Calculated results with some random noise added

HfZrO4 (Pc), N on O's site next to Ta on Hf's site, an ordered alloy by approximate DFT-HSE06 -> binding energy (positive if they attract) (N_O(-1) + Ta_Hf(-1) → N_O–Ta_Hf(-2)) 0.29 eV
bixbyite In2O3 (Ia-3, No. 206), interstitial H atom paired with Hf substituting for In by approximate DFT-HSE06 -> binding energy (positive if they attract) (between neutral defects) -0.85 eV
monoclinic HfO2, In substituting for Hf paired with Ca substituting for Hf by approximate DFT-HSE06 (remark: the host may rearrange around Ca_Hf–In_Hf(0); the host may rearrange around Ca_Hf(0)) -> binding energy (positive if they attract) (between neutral defects) 0.69 eV
wurtzite GaN (P6_3mc, No. 186), interstitial F atom paired with B substituting for Ga by approximate DFT-HSE06 (remark: B_Ga–F_i can rearrange into a lower defect; F_i can rearrange into a lower defect) -> binding energy (positive if they attract) (B_Ga(0) + F_i(0) → B_Ga–F_i(0)) 1.38 eV
α-Al2O3 (R-3c), N on O's site next to Si on Al's site by approximate DFT-HSE06 (remark: some electrons of Si_Al(-3) may be the host's own) -> binding energy (positive if they attract) (Fermi level at the conduction band's bottom) -0.16 eV
wurtzite AlN, Sc substituting for Al paired with Li substituting for Al by approximate DFT-HSE06 -> binding energy (positive if they attract) (Fermi level at the valence band's top) 0.39 eV